Properties predicted by machine learning for possibly hypothetical materials (not simulated directly)

When Ge–Si–Te–Se glass (29 at.% Ge, 4 at.% Si, 45 at.% Te and 22 at.% Se) is calculated with ML-r2SCAN+rVV10 (remark: a learned potential made the glass), the per-atom formation energy is -0.04 eV per atom.
When AlBON glass (23.5 at.% Al, 18.5 at.% B, 48.2 at.% O and 9.9 at.% N) is calculated with ML-r2SCAN+rVV10 (remark: a learned potential made the glass), the per-atom formation energy is -2.57 eV per atom.
We ran ML-r2SCAN+rVV10 on amorphous Zr87Al13 oxynitride with 34% N (remark: a learned potential made the glass) and found that its per-atom formation energy is -2.89 eV per atom.
We ran ML-r2SCAN+rVV10 on phosphorus tin indium germanium oxide glass (Sn/(P+Sn+In+Ge) = 0.2, In/(P+Sn+In+Ge) = 0.2, Ge/(P+Sn+In+Ge) = 0.08) (remark: a learned potential made the glass) and found that its per-atom formation energy is -2.12 eV per atom.
When Al–Si–C–N glass (7 at.% Al, 15 at.% Si, 60 at.% C and 18 at.% N, 2.788 g/cc) is calculated with ML-r2SCAN+rVV10 (remark: a learned potential made the glass), the per-atom formation energy is 0.04 eV per atom.
When aluminum hafnium tin oxide glass (Hf/(Al+Hf+Sn) = 0.32, Sn/(Al+Hf+Sn) = 0.14) is calculated with ML-r2SCAN+rVV10 (remark: a learned potential made the glass), the per-atom formation energy is -3.14 eV per atom.
We ran ML-r2SCAN+rVV10 on Ge–Te–S glass (27 at.% Ge, 21 at.% Te and 52 at.% S) (remark: a learned potential made the glass) and found that its per-atom formation energy is -0.18 eV per atom.
When GeYON glass (31.4 at.% Ge, 4.3 at.% Y, 54.7 at.% O and 9.7 at.% N) is calculated with ML-r2SCAN+rVV10 (remark: a learned potential made the glass), the per-atom formation energy is -1.72 eV per atom.